Crystal, Space group, System, Theory, Remark, Result
MoGeAs, Cm, (021) surface, ML-r2SCAN+rVV10, -, work function 4.8 eV
KMgF3(100)/Mg2Sn(110) junction, -, -, ML-r2SCAN+rVV10 with HSE06 band edges, -, valence offset (film less substrate) -6.9 eV
amorphous In26Se74, -, -, ML-r2SCAN+rVV10, a learned potential made the glass, Young's modulus 24 GPa
Bi(0001)/MgGa2O4(001) (spinel structure) interface, -, -, ML-r2SCAN+rVV10 with HSE06 band edges, -, electron barrier 1.6 eV
Ta2Ac3K3GeTe7, R3m, -, ML-r²SCAN, -, electronic permittivity by r2SCAN 7.9
NbTaGd3KO9, P63/mmc, temperature: 300, ML-r²SCAN, -, mean lattice thermal conductivity with one isotope of each element at 300 K by the Boltzmann equation in r2SCAN 5 W/(m K)
amorphous Ga81In10Zn9 oxide, -, -, ML-r2SCAN+rVV10, a learned potential made the glass, formation energy -2.0 eV/atom
SnY8La6Ge9, P4/mmm, -, ML-HSE06, -, predicted band gap 0.0 eV
Rb2AmO3, C2/m, -, ML-r²SCAN, -, shear modulus 30 GPa
Ti15Ca16SiO48(211) surface, P-1, -, ML-r²SCAN, -, surface energy 1.2 J/m²
SrCa2Si6O12N2, P-3, -, ML-r²SCAN, -, hole mass 4 m_e
Fm-3m SrTe(100) on Cmcm La3TaO7(001), -, -, ML-r2SCAN+rVV10 with HSE06 band edges, -, valence offset (film less substrate) 2.3 eV